# A fitted model's guesses for materials that may not exist

Within ML-r²SCAN, LiTl2CrF6 (Pm) is found to have a heat of formation of -2.68 eV/atom.
PbSm2ZrO7 (Ibam) was studied in ML-r²SCAN, where its heat of formation equals -3.03 eV/atom.
Ti2FeSb2MoIrPd2 (Pm) was studied in ML-r²SCAN, where its heat of formation equals -0.43 eV/atom.
BaB5O4 (Pmn21) was studied in ML-r²SCAN, where its heat of formation equals -2.01 eV/atom.
Within ML-r²SCAN, CaGdAgF6 (P-6) is found to have a heat of formation of -3.61 eV/atom.
V6Ge (P2_1/m) was studied in ML-r²SCAN, where its heat of formation equals -0.18 eV/atom.
La2Nb2O7Cl2 (P4_2/m) was studied in ML-r²SCAN, where its heat of formation equals -3.16 eV/atom.
KIn9As8Te2 (I-4m2) was studied in ML-r²SCAN+rVV10, where its heat of formation equals -0.42 eV/atom.
Sc2Al5 (Cmmm) was studied in ML-r²SCAN, where its heat of formation equals -0.43 eV/atom.
Within ML-r²SCAN, Sr2Ru2GeSi (P4mm) is found to have a heat of formation of -0.61 eV/atom.
SrCaW3O8 (P-31m) was studied in ML-r²SCAN+U, where its heat of formation equals -2.47 eV/atom.
YPd2Ga3 (P6/mmm) was studied in ML-r²SCAN, where its heat of formation equals -0.78 eV/atom.
Hf5B4N (R-3m) was studied in ML-r²SCAN, where its heat of formation equals -1.02 eV/atom.
Within ML-r²SCAN, Cs2CN2 (I4/mmm) is found to have a heat of formation of -0.53 eV/atom.
Within ML-GGA-PBEsol, Y4ScFe2Ni2B4 (I4/mmm) is found to have a heat of formation of -0.42 eV/atom.
Within ML-r²SCAN, Ti12Ge9Te4Mo3Ru3 (P6_3/mmc) is found to have a heat of formation of -0.60 eV/atom.